Learned estimates of DFT results for possibly hypothetical materials.

ML-r2SCAN+rVV10 with HSE06 band edges predicts that the AlSb(110)/BeS(111)B interface has an E$_v$(AlSb) - E$_v$(BeS) of 1.9 eV.
ML-r2SCAN+rVV10 gives the Ru(11-20)–1L WSSe (S side down) interface a W$_{ad}$ (unrelaxed) of 1.8 J/m^2.
ML-HSE06, on the structure from r2SCAN+rVV10 gives orthorhombic HgCdNCl (Pna2$_1$, No. 33) an electronic contribution to the relative permittivity at the HSE06 level of 4.3.
ML-r2SCAN with HSE06 band edges gives S on Fe's site in Na6FeS4 (P63mc) (remark: further charges may be stable) an E(+/0) - E$_{VBM}$ of 0.5 eV.
ML-HSE06 gives TaCdGa4Ir5 (F222) a predicted energy band gap of 0.0 eV.
ML-r2SCAN+rVV10 predicts that a (0001) slab of rhombohedral Cd$_3$LaO$_4$ (R-3m, No. 166) has an E$_{vac}$ − E$_F$ of 4.2 eV.
ML-r2SCAN predicts that Sr4Ca2Y3Pt3O18 (P-3m1) (remark: without LO-TO splitting) has a maximum zone-center phonon frequency (no LO-TO splitting) of 722 1/cm.
ML-r2SCAN gives cubic Ba$_5$SrSi$_3$AgPd (F-43m, No. 216) a predicted energy band gap of 0.0 eV.
an ML model of a dielectric-dependent hybrid+SOC gives the KTa$_{0.5}$Nb$_{0.5}$O$_3$–K$_{0.5}$Ag$_{0.5}$Ta$_{0.25}$Nb$_{0.75}$O$_3$ heterointerface, strained to Ba$_{0.5}$Pb$_{0.5}$TiO$_3$ (001) (remark: this method failed a lab check) an E$_c$(K$_{0.5}$Ag$_{0.5}$Ta$_{0.25}$Nb$_{0.75}$O$_3$) - E$_c$(KTa$_{0.5}$Nb$_{0.5}$O$_3$) of -0.2 eV.
ML-r2SCAN gives a (411) slab of tetragonal Ta$_{15}$V$_8$FeRu$_9$ (I4/mmm, No. 139) an E$_{surf}$ of 3.1 J/m^2.
ML-r2SCAN+rVV10 gives melt-quenched amorphous ZrO$_2$-HfO$_2$-Ta$_2$O$_5$ (molar ratio 49.7:34.7:15.6) (remark: a learned potential made the glass) a mass density (ρ) of 7.4 g/cm3.
ML-r2SCAN predicts that monoclinic Y$_2$MoN$_4$ (P2$_1$/c, No. 14) has an effective mass (holes) of 1.7 mₑ.
ML-r2SCAN predicts that crystalline Si$_3$MoC$_4$ on top of a-HfO$_2$, with 4.5 O/nm² at the interface (remark: a learned potential made the glass; this method failed a lab check) has an effective metal work function of 4.0 eV.
ML-r2SCAN+rVV10 gives P21/c Ba2Bi2O5(100) on Fm-3m Cu(100), fit 3 (remark: this method failed a lab check) an ideal work of separation of 1.1 J/m^2.
an ML model of the study of adsorption in HSE06 (starting from r2SCAN's structures) gives the (100) surface of TbPO4 (I41/amd) an E$_{ads}$ of H$_2$O (HSE06) of -0.8 eV.
ML-r2SCAN+rVV10 predicts that the neutral point defect V$_\text{Ba}$ in tetragonal Ba$_2$HfSe$_4$ (I4/mmm, No. 139) (Ba-rich growth conditions) has a defect formation energy of 6.4 eV.